- MgBeS2 in R3m, T = 300 K: ML-r2SCAN meta-GGA isotopically pure lattice thermal conductivity 24.5 W/(m·K)
- LiInPtS4 in Imma, T = 300 K: ML-r2SCAN meta-GGA isotopically pure lattice thermal conductivity 9.5 W/(m·K)